## Sc5Ni2Pt (I4/mcm)
ML-r²SCAN results
C_abs/V of a small sphere in water (700–1350 nm): 5.56 μm²/μm³

## Mg2Mn5AgB2 (P4/mbm)
ML-r²SCAN results
C_abs/V of a small sphere in water (700–1350 nm): 5.22 μm²/μm³

## LaMgPt5Si2 (P4/mmm)
ML-r²SCAN results
C_abs/V of a small sphere in water (700–1350 nm): 3.59 μm²/μm³

## Y2In3Zn (Pmm2)
ML-r²SCAN results
C_abs/V of a small sphere in water (700–1350 nm): 5.40 μm²/μm³

## TiNb4B6 (Cmmm)
ML-r²SCAN results
C_abs/V of a small sphere in water (700–1350 nm): 4.90 μm²/μm³

## HfV3Mn4 (Pmmm)
ML-r²SCAN results
C_abs/V of a small sphere in water (700–1350 nm): 5.92 μm²/μm³

## NiLa3Mg8 (R3m)
ML-r²SCAN results
C_abs/V of a small sphere in water (700–1350 nm): 4.13 μm²/μm³

## Ca2SiBiGe (P21/m)
ML-r2SCAN+rVV10 results
C_abs/V of a small sphere in water (700–1350 nm): 5.91 μm²/μm³